Estimated by a model fitted to DFT

Calculations on the complex formed by a K interstitial defect and a vanadium interstitial defect in hafnium oxide [Pca21] with ML-predicted HSE06 yield a pair binding energy for (K_i–vanadium_i)^{4-} formed from K_i^{-} + vanadium_i^{3-} (isolated defects minus complex) of 0.27 eV.
Calculations on the nearest-neighbour pair of Si at a site normally held by N and As substituting for N in wurtzite AlN [P63mc] with ML-predicted HSE06 (remark: shallow levels aren't counted) yield a transition level above valence band (+1/0) of 2.71 eV.
With ML-estimated r2SCAN, we obtain for the interstitial Ca atom [+2] in Hf0.5Zr0.5O2 in hafnia's polar orthorhombic form, with Hf and Zr in alternate (001) planes a hopping barrier for long-range diffusion of 2.2 eV.
With ML-predicted HSE06, we obtain for Nb at a site normally held by Ga next to one W atom in place of a host Ga atom in crystalline InGaZnO4, with Ga and Zn ordered in rows a binding energy with pair and constituents neutral of -0.25 eV.